Surrogate-model predictions

Formula & Method & Remark & W$_{sep}$ [J/m^2] \\
\hline
Ni$_{2}$B (211) (I4/mcm) on MgS (100) (Fm-3m) & ML-predicted r2SCAN+rVV10 & this method failed a lab check: work of separation & 1.21 \\
Hf$_{2}$Si (001) (I4/mcm) on Y$_{2}$SiO$_{5}$ (10-1) (C2/c) & ML-predicted r2SCAN+rVV10 & this method failed a lab check: work of separation & 1.81 \\
CuAu (101) bonded to rutile-type SiO$_{2}$ (110) & ML-predicted r2SCAN+rVV10 & this method failed a lab check: a work of adhesion's change between two substrates & 0.7 \\
CdSiAs$_{2}$ (101) (I-42d) on SrS (100) (Fm-3m) & ML-predicted r2SCAN+rVV10 & - & 0.36 \\
Pnma Nb2C(100) on R-3 CaSnF6(11-20) & ML-predicted r2SCAN+rVV10 & this method failed a lab check: work of separation & 2.94 \\
Pd$_{3}$Te$_{2}$ (010) (Cmcm) on ZrTe (10-10) (P-6m2) & ML-predicted r2SCAN+rVV10 & - & 1.2 \\
Dy (10-10) (P6$_{3}$/mmc) on SiO$_{2}$ (101) (P4$_{3}$2$_{1}$2) & ML-predicted r2SCAN+rVV10 & this method failed a lab check: work of separation & 3.09 \\
Cu$_{3}$Al (001) (Pmmn) on PdP$_{2}$O$_{6}$ (210) (Pmna) & ML-predicted r2SCAN+rVV10 & this method failed a lab check: work of separation & 1.85 \\
NiSb$_{2}$ (010) (Pnnm) on Zr$_{2}$Ni (101) (I4/mcm) & ML-predicted r2SCAN+rVV10 & - & 2.97 \\
MgSc$_{2}$S$_{4}$ (100) (Fd-3m) on RbI (100) (Fm-3m) & ML-predicted r2SCAN+rVV10 & - & 0.36 \\
TaN (10-11) (P-62m) on CuBSe$_{2}$ (101) (I-42d) & ML-predicted r2SCAN+rVV10 & this method failed a lab check: work of separation & 2.21 \\
Cd (0001) bonded to SrHfO$_{3}$ (001) & ML-predicted r2SCAN+rVV10 & this method failed a lab check: a work of adhesion's change between two substrates & 0.66 \\
FePt (101) (P4/mmm) on Ta$_{2}$C (01-11) (P-3m1) & ML-predicted r2SCAN+rVV10 & - & 3.86 \\
Co$_{2}$MnSi (111) (Fm-3m) on GdTaO$_{4}$ (010) (P2/c) & ML-predicted r2SCAN+rVV10 & this method failed a lab check: work of separation & 1.57 \\
CoGe$_{2}$ (110) (Cmce) on Pb$_{2}$ZrTiO$_{6}$ (110) (I4mm) [perovskite (100)] & ML-predicted r2SCAN+rVV10 & this method failed a lab check: work of separation & 1.39 \\
Pm-3m Ti3AlN(111) on Fm-3m NiSi2(111) & ML-predicted r2SCAN+rVV10 & - & 3.36 \\
ScS (100) (Fm-3m) on ZnAl$_{2}$Te$_{4}$ (100) (I-4) & ML-predicted r2SCAN+rVV10 & this method failed a lab check: work of separation & 0.35 \\
Mo$_{5}$Si$_{3}$ (100) (I4/mcm) on Ba$_{2}$ZrS$_{4}$ (001) (I4/mmm) & ML-predicted r2SCAN+rVV10 & this method failed a lab check: work of separation & 1.77 \\
TaNi$_{2}$ (110) (I4/mmm) on YRh$_{2}$ (111) (Fd-3m) & ML-predicted r2SCAN+rVV10 & - & 3.53 \\
TaC (100) (Fm-3m) on In (001) (I4/mmm) & ML-predicted r2SCAN+rVV10 & - & 1.12 \\
CuAl$_{2}$ (110) (I4/mcm) on ZnTe (111)B (F-43m) & ML-predicted r2SCAN+rVV10 & this method failed a lab check: work of separation & 0.9 \\
Pa-3 PdAs2(100) on P42/mnm FeGa3(001) & ML-predicted r2SCAN+rVV10 & this method failed a lab check: work of separation & 2.1 \\
NbAs (001) (I4$_{1}$md) on ZnAl$_{2}$S$_{4}$ (110) (Fd-3m) & ML-predicted r2SCAN+rVV10 & this method failed a lab check: work of separation & 2.3 \\
Fd-3m Bi2Ir2O7(110) on Fm-3m Fe3Al(110) & ML-predicted r2SCAN+rVV10 & - & 3.65 \\
Sn (110) (I4$_{1}$/amd) on NbIr (100) (P4/mmm) & ML-predicted r2SCAN+rVV10 & - & 3.43 \\
ZrS (001) (P4/nmm) on BaMg$_{2}$As$_{2}$ (10-11) (P-3m1) & ML-predicted r2SCAN+rVV10 & this method failed a lab check: work of separation & 0.47 \\
Sc (0001) bonded to layered boron nitride-type BN (0001) & ML-predicted r2SCAN+rVV10 & this method failed its lab check & 0.39 \\
LaH$_{2}$ (111) (Fm-3m) on Ti$_{3}$Al (0001) (P6$_{3}$/mmc) & ML-predicted r2SCAN+rVV10 & - & 2.2 \\
Nb$_{4}$N$_{5}$ (100) (I4/m) on HoHg (110) (Pm-3m) & ML-predicted r2SCAN+rVV10 & - & 2.68 \\
YH$_{2}$ (111) (Fm-3m) on BaMg$_{2}$Sb$_{2}$ (0001) (P-3m1) & ML-predicted r2SCAN+rVV10 & this method failed a lab check: work of separation & 0.9 \\
Ti$_{3}$Ge (110) (I-4) on Pt$_{2}$B (0001) (P6$_{3}$/mmc) & ML-predicted r2SCAN+rVV10 & - & 4.28 \\
I4/mmm In(110) on I-42d SiO2(101) & ML-predicted r2SCAN+rVV10 & this method failed a lab check: work of separation & 1.54 \\